ML estimates for known or invented materials (not simulated directly)

[an ML model of a dielectric-dependent hybrid + spin-orbit coupling] β-Al₀.₂₅In₀.₅Ga₁.₂₅O₃–β-Al₀.₇₅In₀.₅Ga₀.₇₅O₃ heterointerface on β-Ga₂O₃(−201) (remark: this method failed a lab check): conduction band offset ΔE_c (positive if lower in β-Al₀.₂₅In₀.₅Ga₁.₂₅O₃) = 0.24 eV
[an ML model of a dielectric-dependent hybrid + spin-orbit coupling] BaZrO₃–SrHfₓSn₁₋ₓO₃ (x = 0.25) heterointerface on LaScO₃(001) (remark: this method failed a lab check): conduction band offset ΔE_c (positive if lower in BaZrO₃) = -0.18 eV
[an ML model of a dielectric-dependent hybrid + spin-orbit coupling] BaₓSr₁₋ₓHfO₃ (x = 0.5)–KTaO₃ heterointerface on Sr₀.₅Pb₀.₅Hf₀.₇₅Ge₀.₂₅O₃(001) (remark: this method failed a lab check): conduction band offset ΔE_c (positive if lower in Ba₀.₅Sr₀.₅HfO₃) = -2.00 eV
[an ML model of a dielectric-dependent hybrid + spin-orbit coupling] KNbO₃–PbSnₓTi₁₋ₓO₃ (x = 0.5) heterointerface on SrTiO₃(001) (remark: this method failed a lab check): conduction band offset ΔE_c (positive if lower in KNbO₃) = 1.06 eV